## a-Ge47Sb22Te31
ML-r²SCAN+rVV10 results
remark: a learned potential made the glass
per-atom formation energy: 0.1 eV per atom

## a-Si0.61Hf0.39O0.706N0.863
ML-r²SCAN+rVV10 results
remark: a learned potential made the glass
per-atom formation energy: -2.1 eV per atom

## a-Zr0.58La0.42O0.716N0.716
ML-r²SCAN+rVV10 results
remark: a learned potential made the glass
per-atom formation energy: -2.6 eV per atom

## a-Sb25Ta15Se60
ML-r²SCAN+rVV10 results
remark: a learned potential made the glass
per-atom formation energy: -0.4 eV per atom

## amorphous 88.9ZrO2–11.1P2O5 (mol%)
ML-r²SCAN+rVV10 results
remark: a learned potential made the glass
per-atom formation energy: -3.4 eV per atom

## amorphous Y41Al24Zr18Sc17 oxide
ML-r²SCAN+rVV10 results
remark: a learned potential made the glass
per-atom formation energy: -3.7 eV per atom

## amorphous B55H45 at 1.536 g/cm³
ML-r²SCAN+rVV10 results
remark: a learned potential made the glass
per-atom formation energy: 0.0 eV per atom

## Fe45Ni33B15Co7 metallic glass
ML-DFT-r2SCAN results
remark: a learned potential made the glass
per-atom formation energy: 0.0 eV per atom

## Ca45Zr35Mg20 metallic glass
ML-DFT-r2SCAN results
remark: a learned potential made the glass
per-atom formation energy: 0.2 eV per atom

## amorphous Si83Al13Zr4 oxynitride with 32% N
ML-r²SCAN+rVV10 results
remark: a learned potential made the glass
per-atom formation energy: -2.3 eV per atom

## a-N78Si22 (mass density 2.738 g cm⁻³)
ML-r²SCAN+rVV10 results
remark: a learned potential made the glass
per-atom formation energy: -0.2 eV per atom

## amorphous Ge34S41Te25
ML-r²SCAN+rVV10 results
remark: a learned potential made the glass
per-atom formation energy: -0.1 eV per atom

## Co76Zr13Si11 metallic glass
ML-DFT-r2SCAN results
remark: a learned potential made the glass
per-atom formation energy: -0.1 eV per atom

## amorphous 90.1ZrO2–6.6Ta2O5–3.3B2O3 (mol%)
ML-r²SCAN+rVV10 results
remark: a learned potential made the glass
per-atom formation energy: -3.5 eV per atom

## amorphous Cu78Hf22 oxide
ML-r²SCAN+rVV10 results
remark: a learned potential made the glass
per-atom formation energy: -1.9 eV per atom

## Ta55Al45 metallic glass
ML-DFT-r2SCAN results
remark: a learned potential made the glass
per-atom formation energy: -0.1 eV per atom

## a-W57P43
ML-DFT-r2SCAN results
remark: a learned potential made the glass
per-atom formation energy: 0.0 eV per atom

## amorphous Ge14Ag15S71
ML-r²SCAN+rVV10 results
remark: a learned potential made the glass
per-atom formation energy: 0.0 eV per atom

## a-Ga27Ge14Se59
ML-r²SCAN+rVV10 results
remark: a learned potential made the glass
per-atom formation energy: -0.5 eV per atom

## amorphous W88P12 oxynitride with 18% N
ML-r²SCAN+rVV10 results
remark: a learned potential made the glass
per-atom formation energy: -2.1 eV per atom

## Mo49Co45P6 metallic glass
ML-DFT-r2SCAN results
remark: a learned potential made the glass
per-atom formation energy: 0.2 eV per atom

## a-Sb37Ge36Se27
ML-r²SCAN+rVV10 results
remark: a learned potential made the glass
per-atom formation energy: 0.0 eV per atom

## a-Si0.77B0.15P0.08O1.793N0.114
ML-r²SCAN+rVV10 results
remark: a learned potential made the glass
per-atom formation energy: -2.7 eV per atom

## amorphous 53.8Ta2O5–32.3TiO2–13.8GeO2 (mol%)
ML-r²SCAN+rVV10 results
remark: a learned potential made the glass
per-atom formation energy: -3.0 eV per atom

## amorphous Co37Al36Hf27 oxide
ML-r²SCAN+rVV10 results
remark: a learned potential made the glass
per-atom formation energy: -2.9 eV per atom

## amorphous 65.5SiO2–19La2O3–15.5HfO2 (mol%)
ML-r²SCAN+rVV10 results
remark: a learned potential made the glass
per-atom formation energy: -3.4 eV per atom

## amorphous Hf68Ge32 oxide
ML-r²SCAN+rVV10 results
remark: a learned potential made the glass
per-atom formation energy: -3.1 eV per atom

## amorphous Si67Cu17Zr16 oxynitride with 90% N
ML-r²SCAN+rVV10 results
remark: a learned potential made the glass
per-atom formation energy: -1.2 eV per atom

## amorphous As17Al17Sb10Se56
ML-r²SCAN+rVV10 results
remark: a learned potential made the glass
per-atom formation energy: -0.4 eV per atom

## amorphous Ge33In27Zn26W14 oxide
ML-r²SCAN+rVV10 results
remark: a learned potential made the glass
per-atom formation energy: -1.8 eV per atom

## a-Ge16Si84
ML-r²SCAN+rVV10 results
remark: a learned potential made the glass
per-atom formation energy: 0.2 eV per atom

## amorphous Co88P7N5
ML-DFT-r2SCAN results
remark: a learned potential made the glass
per-atom formation energy: 0.1 eV per atom